Crystal	Space group	System	Method	Remark	(1+/0) CTL above the VBM [eV]
CsS2Tm	R-3m	F_S defect	ML-r²SCAN+rVV10 with HSE06 band edges	further charges may be stable; 4f levels left out	3.0
SeTe2Zn3	Cc	Se_Zn defect	ML-HSE06	further charges may be stable	0.4